Estimates from a network trained on simulations for materials that may not exist:

ML-DFT-r2SCAN run on crystalline LuVN2/a-ZrO2 interface (remark: a learned potential made the glass; this method failed a lab check) finished: gate electrode EWF = 3.6 eV
ML-DFT-r2SCAN run on Cu3Mo/a-ZrO2 interface (remark: a learned potential made the glass; this method failed a lab check) finished: gate electrode EWF = 4.0 eV